# Estimates from a network trained on simulations for known or invented materials

ML-DFT-r2SCAN run on amorphous SiO2/HfO2 stack with an oxide layer whose cations are 75% barium and 25% tantalum (remark: a learned potential made the glass; this method failed a lab check; the HfO2 is largely crystalline) finished: Vth shift = -1.12 V